Estimates from a network trained on simulations for materials that may not exist (not simulated directly):

cubic Cs₂PtCl₆(110)/zinc-blende BeTe(110) interface | ML-r2SCAN+rVV10 with HSE06 band edges | valence-band offset (Cs₂PtCl₆ minus BeTe): -2.3 eV
rocksaline MgMoN₂(101̄2)/orthorhombic La₂TiO₅(010) interface | ML-r2SCAN+rVV10 with HSE06 band edges | valence-band offset (MgMoN₂ minus La₂TiO₅): 3.4 eV
Fm-3m NaCl(110) on Cmcm MgTi2O5(001), fit 2 | ML-r2SCAN+rVV10 with HSE06 band edges | valence-band offset (NaCl minus MgTi₂O₅): -0.4 eV
P4/nmm SnO(001) on R-3m RbLaO2(10-11) | ML-r2SCAN+rVV10 with HSE06 band edges | valence-band offset (SnO minus RbLaO₂): 1.0 eV